Neither calculated nor measured, every value below is a machine-learned model's estimate of what the named method would find. Some random noise has been added.

This section concerns Hf in an interstitial position neighboring W in an interstitial position (Hf_i–W_i) in α-germanium, whose association energy (neutral pair from neutral constituents, positive means attraction) in ML-HSE06 hybrid DFT is about 1.8 eV.
For a single molybdenum interstitial at the interface that Si(100) forms with Hf₃Si₂ (remark: an idealized interface), ML-r2SCAN meta-GGA gives the dopant segregation energy (best interface site relative to the semiconductor interior, negative if the interface is preferred) as -2.50 eV.
In ML-r2SCAN meta-GGA, the work of separation (relaxed separated slabs minus the joined interface, per unit area, with the impurity on its preferred side) associated with Y(0001) on HfO₂(210) (polar orthorhombic hafnia structure) with zirconium at a coverage of 0.30 ML trapped beneath the film (remark: not checked against measurements) is 2.4 J m⁻².
The ML-HSE06 hybrid DFT data give the binding energy (positive if they attract) (between neutral defects) for a Ba-on-Hf substitution complexed with a Se-on-O substitution (Ba<sub>Hf</sub>–Se<sub>O</sub>) in hafnon (hafnium silicate) as 1.53 eV.
Question: For the carbon interstitial at the interface of Si(111) with an overlayer of Sn (remark: an idealized interface), what is the segregation energy (negative when the best interface site is more stable than a site inside the semiconductor) in ML-r2SCAN meta-GGA? Answer: -0.9 eV.
This section concerns the (F_i + Se_Si) complex in diamond cubic Si (Fd-3m), whose binding energy E_b (energy cost of separating the pair) for neutral defects in ML-HSE06 hybrid DFT is 1.6 eV.
Q: What is the ML-HSE06 hybrid DFT binding energy for neutral pair from neutral constituents (energy cost of separating the pair) for the (Va<sub>O</sub>–Ge<sub>Hf</sub>) defect complex in ordered Hf<sub>0.5</sub>Zr<sub>0.5</sub>O<sub>2</sub> (Pc, an ordered alloy)? A: 0.8 eV.
Entry for Zr replacing Y complexed with the Y vacancy in C-type Y2O3: ML-HSE06 hybrid DFT binding energy (> 0 is attractive) for neutral defects = about 4.1 eV.
